ML-r²SCAN+rVV10 predicts that terbium sesquioxide (Tb$_2$O$_3$) in Cc, monoclinic has a K$_0$ of 152 GPa.